At the ML-HSE06 + SOC level, the In0.875Al0.125As0.3125P0.6875/GaAsSb (Sb fraction 0.0625) heterojunction, coherently strained to (110)-oriented AlAs0.77Sb0.23 (remark: this method failed a lab check) shows a conduction band offset ΔEc (positive if lower in In0.875Al0.125As0.3125P0.6875) of -0.2 eV.
At the ML-HSE06 + SOC level, the SiGe (Ge fraction 0.21875)/SiGe (Ge fraction 0.71875) heterojunction, coherently strained to (001)-oriented GaAs (remark: this method failed a lab check) shows a conduction band offset ΔEc (positive if lower in Si0.78125Ge0.21875) of 0.5 eV.
At the ML-HSE06 + SOC level, the Hg0.6875Zn0.3125S0.1875Se0.8125/InGaSb (In fraction 0.0625) heterojunction, coherently strained to (001)-oriented MgSe0.375Te0.625 (remark: this method failed a lab check) shows a conduction band offset ΔEc (positive if lower in Hg0.6875Zn0.3125S0.1875Se0.8125) of 1.0 eV.
According to ML-HSE06 + SOC, the In0.3125Ga0.6875As0.875P0.125/InP heterojunction, coherently strained to (001)-oriented InP (remark: this method failed a lab check) has a conduction band offset ΔEc (positive if lower in In0.3125Ga0.6875As0.875P0.125) of 0.2 eV.
At the ML-HSE06 + SOC level, the Al0.6875Ga0.3125As0.375P0.625/In0.5Al0.3125Ga0.1875As0.875P0.125 heterojunction, coherently strained to (001)-oriented InP (remark: this method failed a lab check) shows a conduction band offset ΔEc (positive if lower in Al0.6875Ga0.3125As0.375P0.625) of -0.1 eV.
At the ML-HSE06 + SOC level, the In0.0625Al0.9375As0.1875P0.8125/AlGaAs (Al fraction 0.875) heterojunction, coherently strained to (110)-oriented GaAs (remark: this method failed a lab check) shows a conduction band offset ΔEc (positive if lower in In0.0625Al0.9375As0.1875P0.8125) of 0.3 eV.
According to ML-HSE06 + SOC, the InAlAs (In fraction 0.5)/In0.6875Ga0.3125As0.25P0.75 heterojunction, coherently strained to (001)-oriented InP (remark: this method failed a lab check) has a conduction band offset ΔEc (positive if lower in In0.5Al0.5As) of -0.3 eV.
At the ML-HSE06 + SOC level, GaP/In0.25Al0.75As0.25Sb0.75 on GaP(001) (remark: this method failed a lab check) shows a conduction band offset ΔEc (positive if lower in GaP) of -0.6 eV.